Compound, Functional, Remark, φBn [eV]
cubic ZrIr3 (100) on top of hexagonal SrAgP (10-12), ML-r²SCAN+rVV10 with HSE06 band edges, this method failed a lab check, 0.75
monoclinic Pd7Se2 (001) on top of tetragonal LaOF (001), ML-r²SCAN+rVV10 with HSE06 band edges, this method failed a lab check, 3.91
cubic ScAl3 (110) on top of zinc-blende NiC (110), ML-r²SCAN+rVV10 with HSE06 band edges, this method failed a lab check, 0.85
orthorhombic Mo2C (010) on top of chalcopyrite AgInTe2 (110), ML-r²SCAN+rVV10 with HSE06 band edges, this method failed a lab check, 0.09
"cubic YSe (100) on top of rhombohedral RbTmO2 (0001), fit 3", ML-r²SCAN+rVV10 with HSE06 band edges, this method failed a lab check; 4f levels left out, 4.47
rock-salt ThSe (100) on top of orthorhombic Bi2TeO5 (100), ML-r²SCAN+rVV10 with HSE06 band edges, this method failed a lab check, 0.33
hexagonal TaSi2 (10-10) on top of orthorhombic La4O4Se3 (110), ML-r²SCAN+rVV10 with HSE06 band edges, this method failed a lab check, 0.48
CsCl-type PrCd (100) on top of rhombohedral RbSmSe2 (0001), ML-r²SCAN+rVV10 with HSE06 band edges, this method failed a lab check; 4f levels left out, 2.08
tetragonal Ti5Se4 (100) on top of tetragonal BaSrTi2O6 (100) [perovskite (110)], ML-r²SCAN+rVV10 with HSE06 band edges, this method failed a lab check, 0.06
α2-Ti3Al (0001) on top of BaPtO3 (011) [Cmcm], ML-r²SCAN+rVV10 with HSE06 band edges, this method failed a lab check, 1.25
"bcc Mo (110) on top of rhombohedral RbErS2 (10-14), fit 3", ML-r²SCAN+rVV10 with HSE06 band edges, this method failed a lab check; 4f levels left out, 0.49
cubic V3Sn (100) on top of trigonal BeF2 (10-10), ML-r²SCAN+rVV10 with HSE06 band edges, this method failed a lab check, 3.30